Rh2PtZnO6(1 0 1) surface [Cmmm, no. 65] by ML-DFT (r2SCAN) → surface energy σ 1.43 J/m2
ScYRb2Te4O12 [P4/mmm, no. 123] by ML-DFT (r2SCAN) → estimated band gap 2.40 eV
MgB2C2(2 1 1) surface [Pnnm, no. 58], from the bulk band edges by ML-hybrid DFT (HSE06) → E_vac − E_VBM 4.72 eV
amorphous Ge57Ti37Bi6 oxide by ML-r2SCAN+rVV10 (remark: a learned potential made the glass) → Young's modulus of elasticity 63 GPa
glassy 81SiO2·16.1Al2O3·3Sc2O3 by ML-DFT (r2SCAN) (remark: a learned potential made the glass) → estimated E_g (with band tails) 4.53 eV
glassy 57.5B2O3·29.9MgO·12.6SrO by ML-r2SCAN+rVV10 (remark: a learned potential made the glass) → energy of formation from the elements -2.70 eV/atom
GaIn3Be3N6 [Pm, no. 6], pair of In_Ga and Ga_In antisite defects, charge: 0 by ML-DFT (r2SCAN) → formation energy of a pair of neighbouring anti-site defects -0.42 eV
Cd3CaO4 [Pmn21, no. 31] by ML-HSEsol → estimated band gap 2.07 eV
CrF2 [Pbca, no. 61] by ML-r2SCAN+U → effective mass of a hole (m*_h) 11.0 m0
Al2Si2O7 [P-1], (01-1) surface, from the bulk band edges by ML-DFT (r2SCAN) → E_vac − E_VBM 8.30 eV
HfCu2Rb2Se4 [C222, no. 21] by ML-r2SCAN+rVV10 → effective mass of a hole (m*_h) 1.39 m0
BaPd3Sn2 [C2/m], (11-3) surface by ML-DFT (r2SCAN) → vacuum work function 3.62 eV
amorphous Y54Cu46 oxynitride with 62% N by ML-r2SCAN with HSE06's shift (remark: a learned potential made the glass; this method failed a lab check) → estimated Tauc optical gap 2.63 eV
YCu5 on InAlP2(001) by ML-DFT (r2SCAN) → areal energy density of the interface -0.12 J/m2
SrBi3 [R3m, no. 160], neutral vacant bismuth site, under bismuth-rich conditions by ML-DFT (r2SCAN) → formation enthalpy 0.34 eV
NbSc2NaO6 [R-3, no. 148] by ML-PBE0 → static relative permittivity 15.7
Cr3B7O13I [Pnma, no. 62] by ML-hybrid DFT (HSE06) → estimated band gap 3.86 eV
junction between In0.25Ga0.75As0.3125Sb0.6875 and Hg0.0625Cd0.9375S0.125Se0.5625Te0.3125, strained to InAs (001) by ML-HSE06 + spin-orbit coupling (remark: this method failed a lab check) → valence band offset E_v(In0.25Ga0.75As0.3125Sb0.6875) − E_v(Hg0.0625Cd0.9375S0.125Se0.5625Te0.3125) 0.86 eV
Ga2In3Tl3Sb8 [P-43m, no. 215] by ML-r2SCAN+rVV10 → estimated band gap 0.00 eV
glassy 77B2O3·23BaO by ML-r2SCAN+rVV10 (remark: a learned potential made the glass) → Young's modulus of elasticity 41.5 GPa
Sr2MgMoO6 [Fm-3m] by ML-hybrid DFT (HSE06) → estimated band gap 3.39 eV
a-Ni47Sc18B35 by ML-DFT (r2SCAN) (remark: a learned potential made the glass) → density 6.18 g/cc
YNaP2O6(1 0 1) surface [P-1, no. 2], from the bulk band edges by ML-hybrid DFT (HSE06) → E_vac − E_VBM 7.12 eV
Ti2K3ON3 [Pnma, no. 62] by ML-DFT (r2SCAN) → static relative permittivity 13.3